Ca3 O3 Pt1 in C2/m, no. 12 was studied in ML-r²SCAN, where its predicted band gap with spin-orbit coupling equals 1.09 eV.
Within ML-r2SCANh, Ge53 Pb1 in F-43m, no. 216 is found to have a volume of 23.2 Å³ per atom.
Within ML-r²SCAN, Ag3 Ga2 Zn4 in C2/m, no. 12 is found to have an absorption of a small sphere in water (700 to 1350 nm) of 1.88 μm²/μm³.
amorphous Si–Mg–Al–O (24.72 at.% Si, 11.99 at.% Mg, 0.75 at.% Al and 62.55 at.% O) was studied in ML-r2SCAN+rVV10 (remark: a learned potential made the glass), where its mean coordination of the cations equals 4.21.